Predictions of a model fitted to DFT for possibly hypothetical materials (not calculations).

## lithium thallium zinc telluride LiTlZnTe₂ (C2/m, monoclinic)
ML-r2SCAN shifted to the HSE06 gap + spin-orbit coupling results
estimated onset above band gap: 0.221 eV

## Sn₂Be₆Sc₆Ge₄O₂₁ (Pnn2, orthorhombic)
ML-r2SCAN results
largest shear thickness coupling k2: 1.2 %

## Sr-Ir-Na compound Sr₄IrNa (P4/mmm, tetragonal)
ML-r2SCAN results
sunlight absorbed by an opaque piece: 40.4 %

## barium calcium zinc sulfide Ba₂CaZnS₆ (Pm, monoclinic)
ML-r2SCAN results
mean phonon frequency: 177 cm-1